VBi3Mg2S8 in R-3m, #166 by ML-r2SCAN => universal elastic anisotropy index 0.9
Ga4SrBaTe4S4 in P21, #4 by ML-r2SCAN+rVV10 and HSE06 => C33 58 GPa
La2Sc2In2O in I4/mmm by ML-r2SCAN => imaginary part of the interband dielectric function at 1 eV 28
Ba2AgRuO6 in R3 by ML-r2SCAN => bulk/shear modulus ratio 3.0
Rb2CO3 in Pnma by ML-HSE06 => estimated band gap with SOC 5.1 eV
PtPrAs2 in P4/nmm, #129 by ML-r2SCAN+rVV10 => Debye velocity 2.3 km s⁻¹
glassy In-Zn-Sn-O (cation ratio In:Zn:Sn = 63:23:14) by ML-r2SCAN with HSE06's shift (remark: a learned potential made the glass; this method failed a lab check) => index of refraction (n) for 633 nm light 2.14
PaPSe in P4/nmm, #129 by ML-r2SCAN => C12 80 GPa